amorphous Si73Al21Ta6 oxide | ML-r²SCAN (remark: a learned potential made the glass) | predicted E_g including tail states: 4.27 eV
amorphous Si58Y20Sc17Mg5 oxide | ML-HSE (remark: a learned potential made the glass) | predicted E_g including tail states: 5.74 eV
Si0.86Ta0.14OxNy glass (N/(N+O) = 0.26) | ML-HSE (remark: a learned potential made the glass) | predicted E_g including tail states: 3.50 eV
Mg0.63Ti0.37O1.37 glass | ML-r²SCAN (remark: a learned potential made the glass) | predicted E_g including tail states: 3.24 eV